Neural-network predictions for materials that may not exist (not simulated directly):

We ran ML-r2SCAN+rVV10 with HSE06 band edges on orthorhombic strontium pyroniobate (010) on a proustite silver thioarsenite (11-20) substrate and found that its conduction offset (film less substrate) is -0.47 eV.
When rhombohedral KDyS2 (10-14) on a rhombohedral copper aluminum oxide (11-20) substrate is calculated with ML-r2SCAN+rVV10 with HSE06 band edges (remark: 4f levels left out), the conduction offset (film less substrate) is -0.45 eV.
We ran ML-r2SCAN+rVV10 with HSE06 band edges on R3m KBrO3(11-20) on Pnma SnS(100) and found that its conduction offset (film less substrate) is 0.81 eV.
We ran ML-r2SCAN+rVV10 with HSE06 band edges on orthorhombic magnesium dititanate (001) on a high-temperature hexagonal barium aluminate (0001) substrate and found that its conduction offset (film less substrate) is -1.07 eV.
We ran ML-r2SCAN+rVV10 with HSE06 band edges on silicon carbide (100) (F-43m) on a cubic gallium arsenide (100) substrate, fit 2 and found that its conduction offset (film less substrate) is -0.14 eV.
When Pnma PbCl2(001) on I41/amd ZrSiO4(100) is calculated with ML-r2SCAN+rVV10 with HSE06 band edges, the conduction offset (film less substrate) is -1.09 eV.
When cubic silicon (111) on a trigonal gallium phosphate (10-10) substrate is calculated with ML-r2SCAN+rVV10 with HSE06 band edges, the conduction offset (film less substrate) is -0.99 eV.
When tetragonal Ca4Sb2O (001) on a cubic lithium telluride (110) substrate is calculated with ML-r2SCAN+rVV10 with HSE06 band edges, the conduction offset (film less substrate) is -0.38 eV.
We ran ML-r2SCAN+rVV10 with HSE06 band edges on orthorhombic lanthanum indate (100) on a monoclinic Ba3P14 (011) substrate and found that its conduction offset (film less substrate) is 0.31 eV.
When cubic magnesium silicide (110) on a cubic copper niobium selenide (100) substrate is calculated with ML-r2SCAN+rVV10 with HSE06 band edges, the conduction offset (film less substrate) is -0.08 eV.
We ran ML-r2SCAN+rVV10 with HSE06 band edges on rhombohedral rubidium iodate (11-20) on a cubic silver oxide (110) substrate and found that its conduction offset (film less substrate) is 0.79 eV.
When orthorhombic CsS (011) on an orthorhombic yttrium fluoride (010) substrate is calculated with ML-r2SCAN+rVV10 with HSE06 band edges, the conduction offset (film less substrate) is -1.34 eV.
We ran ML-r2SCAN+rVV10 with HSE06 band edges on cubic potassium bromide (100) on a tetragonal strontium disulfide (112) substrate and found that its conduction offset (film less substrate) is 0.22 eV.
We ran ML-r2SCAN+rVV10 with HSE06 band edges on P-3m1 MgCl2(0001) on Pna21 MgGeN2(010) and found that its conduction offset (film less substrate) is 0.36 eV.
We ran ML-r2SCAN+rVV10 with HSE06 band edges on antifluorite sodium oxide (110) on a tetragonal tin monoxide (001) substrate and found that its conduction offset (film less substrate) is 2.01 eV.
When hexagonal gallium(II) sulfide (0001) on a tetragonal germanium dioxide (101) substrate is calculated with ML-r2SCAN+rVV10 with HSE06 band edges, the conduction offset (film less substrate) is 1.07 eV.
When t-ZrO2 (100) on a rhombohedral Ba2NF (10-14) substrate is calculated with ML-r2SCAN+rVV10 with HSE06 band edges, the conduction offset (film less substrate) is 1.55 eV.
We ran ML-r2SCAN+rVV10 with HSE06 band edges on I41/amd TiO2(101) on Fddd Ag2SeO4(011) and found that its conduction offset (film less substrate) is 0.71 eV.
We ran ML-r2SCAN+rVV10 with HSE06 band edges on corundum-type chromia (0001) on a zinc-blende beryllium oxide (100) substrate, fit 2 and found that its conduction offset (film less substrate) is -3.36 eV.
When NaCl-type sodium iodide (110) on a hexagonal molybdenum diselenide (0001) substrate is calculated with ML-r2SCAN+rVV10 with HSE06 band edges, the conduction offset (film less substrate) is 2.38 eV.
We ran ML-r2SCAN+rVV10 with HSE06 band edges on Pa-3 MgSe2(110) on Pm-3m SrTiO3(100) and found that its conduction offset (film less substrate) is 1.41 eV.
We ran ML-r2SCAN+rVV10 with HSE06 band edges on t-ZrO2 (101) on a rhombohedral gallium oxide (0001) substrate and found that its conduction offset (film less substrate) is 0.62 eV.
We ran ML-r2SCAN+rVV10 with HSE06 band edges on tetragonal barium triselenide (100) on an orthorhombic calcium orthostannate (010) substrate and found that its conduction offset (film less substrate) is -0.53 eV.
We ran ML-r2SCAN+rVV10 with HSE06 band edges on monoclinic lanthanum tantalate (100) on a cubic magnesium germanide (111) substrate and found that its conduction offset (film less substrate) is 0.03 eV.